Output of a DFT surrogate for known or invented materials:

Bi3B6Pb2Br3O12F4 (No. 129), Br self-interstitial (Br_i)
functional: ML-HSE06 hybrid DFT
remark: further charges may be stable
(0/−1) level relative to the valence band maximum: 1.36 eV

Na3SbO3 (I-43m), N on O's site
functional: ML-r2SCAN with HSE06 band edges
remark: further charges may be stable
(0/−1) level relative to the valence band maximum: 2.03 eV

GaCdSbTe (No. 160), C on the Sb site (C_Sb)
functional: ML-r2SCAN+rVV10 with HSE06 band edges
remark: further charges may be stable
(0/−1) level relative to the valence band maximum: 0.01 eV

WMoS4 (P-3m1), Mo vacancy
functional: ML-r2SCAN+rVV10 with HSE06 band edges
remark: further charges may be stable
(0/−1) level relative to the valence band maximum: 0.34 eV